Properties predicted by machine learning

ML-r2SCAN+rVV10 shifted to the HSE06 gap run on tetragonal Rb3Ca2At2Cl5 (I4/mmm) finished: refractive index perpendicular to the c axis at 589 nm = 1.78
ML-r2SCAN+U+rVV10 shifted to the HSE06 gap run on hexagonal SnCl3 (P6_3/mcm) finished: refractive index perpendicular to the c axis at 589 nm = 2.02
ML-r2SCAN shifted to the HSE06 gap run on Sr2B2S5 (P41212) finished: refractive index perpendicular to the c axis at 589 nm = 2.20
ML-r2SCAN shifted to the HSE06 gap with spin–orbit coupling run on rhombohedral K2Pb(SeO3)2 (R-3m) finished: refractive index perpendicular to the c axis at 589 nm = 1.97